These calculated values have been blurred a little, so none is exact

{"compound": "wurtzite AlN", "space_group": "P63mc", "system": "N vacancy", "method": "approximate HSE06 hybrid DFT", "charge-state transition level (3+/2+) under the CBM [eV]": 5.23}
{"compound": "fluorite-type calcium fluoride", "space_group": "Fm3̄m", "system": "diffusion of calcium-site sodium via calcium vacancies, q = -3", "method": "approximate r2SCAN meta-GGA", "remark": "The guest and the vacancy have formal charges of one sign, so they may repel, and be kept together only by the definition", "E_mig for 3D diffusion [eV]": 1.59}